ML-r²SCAN+rVV10 predicts that an indium(101)/calcium carbonate (10−14) (calcite type) stack (remark: this method failed a lab check) has an interfacial work of separation of 0.37 J m-2.

ML-r²SCAN+rVV10 gives Ga(010) on Ti2N(111) (anti-rutile structure) (remark: this method failed a lab check) an interfacial work of separation of 2.25 J m-2.

ML-r²SCAN+rVV10 gives Cr(110) on TiO2-ended BaTiO3(001) (cubic perovskite structure) (remark: this method failed a lab check) an interfacial work of separation of 2.31 J m-2.

ML-r²SCAN+rVV10 gives a copper(111)/Pd-ended PdCoO<sub>2</sub>(0001) (delafossite type) stack (remark: this method failed a lab check) an interfacial work of separation of 4.15 J m-2.